Estimates for ideal, clean interfaces

Calculations on F-43m BeTe(110) on I-42d ZnGeAs2(101) with ML-r²SCAN+rVV10 yield a W_sep of 0.6 J m⁻².
Calculations on the rhombohedral RbNdS2(0001)/monoclinic V2O5(001) interface with ML-r²SCAN+rVV10 yield a W_sep of 0.6 J m⁻².